Estimated by a model fitted to DFT

Al₂O₃ (aluminum(III) oxide) in R3̄c, diffusion of the W_{Al}-v_{Al} complex, corundum, charge state -3 by ML-DFT (r2SCAN) → migration barrier 2.89 eV
4H-SiC in P63mc, Ga on C's site next to P on Si's site by surrogate hybrid DFT (HSE06) → complex binding energy (Fermi level in the middle of the gap, positive if bound) 1.26 eV